Calculated results with some random noise added

Task: estimate the approximate HSE06 result for Al on Si's site next to Si on C's site in 4H-SiC (P63mc) (remark: Al_Si–Si_C(+5) may not be converged).
Answer: binding energy (positive if they attract) (Al_Si(0) + Si_C(+1) + 4 h⁺ → Al_Si–Si_C(+5)) 1.19 eV